According to an ML model of a dielectric-dependent hybrid with spin–orbit coupling, the LaLuO<sub>3</sub>–Ba<sub>0.5</sub>Sr<sub>0.5</sub>Zr<sub>0.75</sub>Sn<sub>0.25</sub>O<sub>3</sub> heterointerface, (001) orientation, at the in-plane lattice constant of KNbO<sub>3</sub> (remark: this method failed a lab check) has a valence band lineup (LaLuO<sub>3</sub> measured from Ba<sub>0.5</sub>Sr<sub>0.5</sub>Zr<sub>0.75</sub>Sn<sub>0.25</sub>O<sub>3</sub>) of 1.03 eV.
According to ML-r²SCAN+rVV10, non-crystalline Si<sub>0.56</sub>Na<sub>0.44</sub>O<sub>x</sub> (remark: a learned potential made the glass) has an energy of formation ΔE<sub>f</sub> of -2.74 eV atom⁻¹.
At the ML-r²SCAN+rVV10 level, non-crystalline Sb–Te–Se (3 at.% Sb, 34 at.% Te and 63 at.% Se) (remark: a learned potential made the glass) shows a modulus of elasticity in tension of 15.6 GPa.
According to ML-DFT (r2SCAN), Tc dissolved in Au at 600 K has a segregation free energy at grain boundaries (ΔF<sub>seg</sub>) of -0.10 eV.
According to ML-HSE06 with spin–orbit coupling, In0.25Al0.75Sb/In0.4375Al0.5625As0.625Sb0.375 on InAs(001) (remark: this method failed a lab check) has a conduction band lineup (In<sub>0.4375</sub>Al<sub>0.5625</sub>As<sub>0.625</sub>Sb<sub>0.375</sub> measured from In<sub>0.25</sub>Al<sub>0.75</sub>Sb) of -0.51 eV.
According to ML-hybrid DFT (HSE06), Na<sub>2</sub>GeP<sub>2</sub> (space group Ibam) has a ΔH<sub>f</sub> of -0.36 eV atom⁻¹.
At the ML-r²SCAN with HSE06 band edges level, La<sub>Zr</sub> in ZrMgN<sub>2</sub> (space group R-3m) (remark: further charges may be stable) shows a charge-state transition level (-1/0) referenced to the VBM of 0.05 eV.
According to ML-DFT (r2SCAN), TlMgTe<sub>2</sub>O<sub>6</sub> (space group P-1) has a ΔH<sub>f</sub> of -1.43 eV atom⁻¹.
According to ML-hybrid DFT (HSE06), vanadium substituting for copper in GaCuTe<sub>2</sub> (space group I-42d) (remark: further charges may be stable) has a charge-state transition level (-1/0) referenced to the VBM of 1.31 eV.
According to ML-DFT (r2SCAN), the Si_Ca + Ca_Si antisite pair in CaBaSi<sub>2</sub> (space group Pmc2<sub>1</sub>) (charge: 0) has an energy cost of swapping two nearby atoms of 3.32 eV.
According to ML-DFT (r2SCAN), Nb<sub>2</sub>SrO<sub>6</sub> (space group C222<sub>1</sub>) has a ΔH<sub>f</sub> of -3.12 eV atom⁻¹.
According to ML-r²SCAN+rVV10, C<sub>8</sub>H<sub>8</sub>O<sub>14</sub>P<sub>2</sub>Sn<sub>4</sub> (space group P2<sub>1</sub>/c) has a valence-band hole effective mass of 2.52 m_e.
At the ML-DFT (r2SCAN) level, the (201) surface plane of In<sub>6</sub>P<sub>5</sub> (space group C2/m) shows an electron work function of 4.41 eV.
At the ML-DFT (r2SCAN) level, LaPdSbO6 (space group P312) (at 300 K) shows a lattice thermal conductivity κ<sub>pure</sub> of isotopically pure material of 8.7 W/(m·K).
According to an ML model of a dielectric-dependent hybrid with spin–orbit coupling, Na0.5Ag0.5NbO3/KTa0.75Nb0.25O3 on GdScO3(001) (remark: this method failed a lab check) has a valence band lineup (Na<sub>0.5</sub>Ag<sub>0.5</sub>NbO<sub>3</sub> measured from KTa<sub>0.75</sub>Nb<sub>0.25</sub>O<sub>3</sub>) of 0.71 eV.
At the ML-r²SCAN+rVV10 with HSE06 band edges level, a KBr(110)/Si(100) junction shows a valence band lineup (KBr measured from Si) of -3.34 eV.
At the ML-r²SCAN with HSE06 band edges level, 6H-SiC(000-1) with an Y<sub>3</sub>Au<sub>2</sub> overlayer (remark: this method failed a lab check) shows a Schottky barrier to the conduction band of 1.47 eV.
According to ML-r²SCAN+rVV10 with HSE06 band edges, a CuAu<sub>3</sub>(110)/FeGa<sub>3</sub>(101) Schottky contact (remark: this method failed a lab check) has a Schottky barrier to the conduction band of 0.45 eV.
At the ML-DD-RSH-CAM level, v<sub>S</sub> in Ca<sub>8</sub>As<sub>2</sub>S<sub>5</sub> (space group P2<sub>1</sub>/c) (remark: further charges may be stable) shows a charge-state transition level (-1/0) referenced to the VBM of 2.14 eV.
At the ML-r²SCAN with hybrid band edges, after melting in r²SCAN level, amorphous Be0.6Ge0.4O1.2N0.13 on InGaAs2 (remark: this method failed a lab check) shows a conduction band offset (CBO, barrier for electrons) of 2.29 eV.
According to ML-r²SCAN+rVV10 with HSE06 band edges, a Bi<sub>2</sub>O<sub>2</sub>Se(103)/Zn<sub>2</sub>SnO<sub>4</sub>(100) [spinel (110)] junction, lattice match 2 has a valence band lineup (Bi<sub>2</sub>O<sub>2</sub>Se measured from Zn<sub>2</sub>SnO<sub>4</sub>) of 1.28 eV.
According to ML-r²SCAN+rVV10, a Fe(110) contact to 1L-PbI<sub>2</sub> has an energy per unit area to separate the interface into unrelaxed slabs of 1.32 J/m^2.
At the ML-DFT (r2SCAN) level, CuNbS3 (space group Pnma) shows a bulk modulus of 43.2 GPa.
According to ML-r²SCAN+rVV10 with HSE06 band edges, Tl on Ba's site in Ba3TlSe4Br (space group I4/mcm) (in the growth that favours it most) (remark: further charges may be stable) has a formation energy with the Fermi level at midgap of 0.51 eV.
According to ML-DFT (r2SCAN), amorphous ZrO<sub>2</sub> with a Co<sub>3</sub>W overlayer (remark: a learned potential made the glass; this method failed a lab check) has an effective gate work function φ<sub>m</sub>,eff of 4.30 eV.
According to ML-HSE06 with spin–orbit coupling, the Ge–Si<sub>1−x</sub>Ge<sub>x</sub> (x = 0.21875) heterointerface, (001) orientation, at the in-plane lattice constant of InP (remark: this method failed a lab check) has a conduction band lineup (Si<sub>0.78125</sub>Ge<sub>0.21875</sub> measured from Ge) of -0.30 eV.
According to ML-DFT (r2SCAN), ZrZn2V6F20 (space group C2/c) has a r2SCAN high-frequency relative permittivity of 2.72.
At the ML-DFT (r2SCAN) level, amorphous ZrO<sub>2</sub> with a Zn<sub>3</sub>Y overlayer (remark: a learned potential made the glass) shows a work per unit area to separate the interface without relaxation of 2.58 J/m^2.
At the ML-r²SCAN+rVV10 with HSE06 band edges level, I4/mcm TlInTe2(110) on I4/mmm Ba2ZnN2(101), fit 4 shows a valence band lineup (TlInTe<sub>2</sub> measured from Ba<sub>2</sub>ZnN<sub>2</sub>) of -0.18 eV.
According to ML-DFT (r2SCAN), HgMgNa<sub>2</sub>Cl<sub>6</sub> (space group Pnna) has an electron band mass of 0.69 m_e.
According to ML-DFT (r2SCAN), AlZn<sub>8</sub>Hf<sub>2</sub> (space group Immm) has a plasma energy of 4.18 eV.
At the ML-r²SCAN+rVV10 with HSE06 band edges level, a Bi<sub>2</sub>Al<sub>4</sub>O<sub>9</sub>(010)/InP(110) junction shows a valence band lineup (Bi<sub>2</sub>Al<sub>4</sub>O<sub>9</sub> measured from InP) of -1.92 eV.